{"formula": "Tl2CoMnCl6", "sg": "P-1", "xc": "ML-r²SCAN+U", "m_h [m_0]": 3.5}
{"formula": "Rb2(OF)Br", "sg": "P2_1/m", "xc": "ML-r²SCAN+rVV10", "m_h [m_0]": 16.4}
{"formula": "Ca2TiPdO5", "sg": "Amm2", "xc": "ML-r²SCAN+U", "m_h [m_0]": 2.19}
{"formula": "olivine lithium nickel phosphate", "xc": "ML-r²SCAN+rVV10", "m_h [m_0]": 4.4}
{"formula": "Mg5Ti4Ga3CuO17", "sg": "P1", "xc": "ML-r²SCAN+U", "m_h [m_0]": 14.8}
{"formula": "molybdenum dioxydifluoride", "sg": "Pmm2", "xc": "ML-r²SCAN+rVV10", "m_h [m_0]": 2.27}
{"formula": "Sr2MnMoO6", "sg": "Pc", "xc": "ML-r²SCAN+U", "m_h [m_0]": 5.0}
{"formula": "Nd7S6Cl9", "sg": "R-3", "xc": "ML-r²SCAN+rVV10", "m_h [m_0]": 2.71}